Q: What does ML-r²SCAN+rVV10 give for ITZO glass (Sn:Zn:In = 41:31:28) (remark: a learned potential made the glass)?
A: The formation energy E$_{f}$ is -1.72 eV/atom.

Task: estimate the ML-r²SCAN+rVV10 result for titanium silicon magnesium bismuth oxide glass (Ti$_{0.6}$Si$_{0.14}$Mg$_{0.14}$Bi$_{0.12}$O$_{1.8}$) (remark: a learned potential made the glass).
Answer: formation energy E$_{f}$ -3.02 eV/atom

Task: estimate the ML-r²SCAN+rVV10 result for aluminum zinc calcium oxide glass (Al$_{0.71}$Zn$_{0.19}$Ca$_{0.1}$O$_{1.355}$) (remark: a learned potential made the glass).
Answer: formation energy E$_{f}$ -2.97 eV/atom

Q: What does ML-r²SCAN+rVV10 give for hafnium zirconium tungsten oxide glass (Hf$_{0.59}$Zr$_{0.22}$W$_{0.19}$O$_{2.19}$) (remark: a learned potential made the glass)?
A: The formation energy E$_{f}$ is -3.34 eV/atom.

Task: estimate the ML-r²SCAN+rVV10 result for B-Ga-In-O glass (cation ratio B:Ga:In = 65:30:5) (remark: a learned potential made the glass).
Answer: formation energy E$_{f}$ -2.30 eV/atom

Q: What does ML-DFT (r2SCAN) give for glassy Mo-Fe-Hf (26 at.% Fe and 7 at.% Hf, balance Mo) (remark: a learned potential made the glass)?
A: The formation energy E$_{f}$ is 0.30 eV/atom.

Task: estimate the ML-r²SCAN+rVV10 result for S-Ge-Sn glass (39 at.% Ge and 10 at.% Sn, balance S) (remark: a learned potential made the glass).
Answer: formation energy E$_{f}$ -0.22 eV/atom

Q: What does ML-r²SCAN+rVV10 give for As-Se-In-Ge glass (34 at.% Se, 7 at.% In and 7 at.% Ge, balance As) (remark: a learned potential made the glass)?
A: The formation energy E$_{f}$ is -0.07 eV/atom.

Q: What does ML-DFT (r2SCAN) give for glassy W-Ta (27 at.% Ta, balance W) (remark: a learned potential made the glass)?
A: The formation energy E$_{f}$ is 0.32 eV/atom.

Q: What does ML-r²SCAN+rVV10 give for Pb-Zn-O glass (cation ratio Pb:Zn = 52:48) (remark: a learned potential made the glass)?
A: The formation energy E$_{f}$ is -1.38 eV/atom.

Q: What does ML-r²SCAN+rVV10 give for HfSrCaON glass (22.9 at.% Hf, 13.8 at.% Sr, 6.5 at.% Ca, 38 at.% O and 18.7 at.% N) (remark: a learned potential made the glass)?
A: The formation energy E$_{f}$ is -2.81 eV/atom.

Q: What does ML-r²SCAN+rVV10 give for amorphous Hf92Si8 oxynitride with 42% N (remark: a learned potential made the glass)?
A: The formation energy E$_{f}$ is -2.79 eV/atom.

Q: What does ML-r²SCAN+rVV10 give for PBaON glass (22.7 at.% P, 17.8 at.% Ba, 29.8 at.% O and 29.8 at.% N) (remark: a learned potential made the glass)?
A: The formation energy E$_{f}$ is -2.03 eV/atom.

Q: What does ML-DFT (r2SCAN) give for glassy Co-Ge-Hf (35 at.% Ge and 21 at.% Hf, balance Co) (remark: a learned potential made the glass)?
A: The formation energy E$_{f}$ is -0.25 eV/atom.

Task: estimate the ML-r²SCAN+rVV10 result for Si-Se-Sn glass (25 at.% Se and 19 at.% Sn, balance Si) (remark: a learned potential made the glass).
Answer: formation energy E$_{f}$ -0.04 eV/atom

Q: What does ML-r²SCAN+rVV10 give for B-H-O glass (18 at.% H and 3 at.% O, balance B, density 2.090 g/cm³) (remark: a learned potential made the glass)?
A: The formation energy E$_{f}$ is 0.05 eV/atom.

Q: What does ML-r²SCAN+rVV10 give for Zr-Hf-Si-O glass (cation ratio Zr:Hf:Si = 54:34:12) (remark: a learned potential made the glass)?
A: The formation energy E$_{f}$ is -3.60 eV/atom.

Q: What does ML-r²SCAN+rVV10 give for tantalum strontium hafnium oxide glass (Ta$_{0.71}$Sr$_{0.17}$Hf$_{0.12}$O$_{2.185}$) (remark: a learned potential made the glass)?
A: The formation energy E$_{f}$ is -3.19 eV/atom.

Task: estimate the ML-r²SCAN+rVV10 result for amorphous Ge19S66Te15 (remark: a learned potential made the glass).
Answer: formation energy E$_{f}$ -0.11 eV/atom

Q: What does ML-r²SCAN+rVV10 give for aluminum calcium oxide glass (Al$_{0.56}$Ca$_{0.44}$O$_{1.28}$) (remark: a learned potential made the glass)?
A: The formation energy E$_{f}$ is -3.28 eV/atom.

Task: estimate the ML-r²SCAN+rVV10 result for C-Nb glass (43 at.% Nb, balance C, density 2.484 g/cm³) (remark: a learned potential made the glass).
Answer: formation energy E$_{f}$ 0.03 eV/atom

Task: estimate the ML-r²SCAN+rVV10 result for Se-Ge-S glass (30 at.% Ge and 16 at.% S, balance Se) (remark: a learned potential made the glass).
Answer: formation energy E$_{f}$ -0.19 eV/atom

Q: What does ML-r²SCAN+rVV10 give for Si-H-N-Ti glass (15 at.% H, 15 at.% N and 10 at.% Ti, balance Si, density 1.886 g/cm³) (remark: a learned potential made the glass)?
A: The formation energy E$_{f}$ is -0.19 eV/atom.

Task: estimate the ML-r²SCAN+rVV10 result for zirconium tungsten oxide glass (Zr$_{0.59}$W$_{0.41}$O$_{2.41}$) (remark: a learned potential made the glass).
Answer: formation energy E$_{f}$ -2.97 eV/atom